Machine-learning estimates, not calculations

Calculations on Si substituting for O as a nearest neighbour of La substituting for Hf in polar orthorhombic HfO2 with estimated HSE06 (remark: shallow levels aren't counted) yield a +5/+3 thermodynamic level (from VBM) of 2.53 eV.

With ML-estimated HSE06, we obtain for Ga substituting for Si beside an Ag_C substitution in 4H-SiC a defect-pair binding energy for Ag_C(0) + Ga_Si(-1) → Ag_C–Ga_Si(-1) of 0.53 eV.